Estimated by a model fitted to DFT

| crystal | space group | case | theory | pair binding energy (Cr$_{i}^{2+}$ + Mn$_{i}^{2+}$ -> (Cr$_{i}$-Mn$_{i}$)$^{4+}$, isolated defects minus complex) [eV] |
|---|---|---|---|---|
| o-hafnium oxide | No. 29 | Mn$_{i}$-Cr$_{i}$ associate | ML-HSE06 | -0.37 |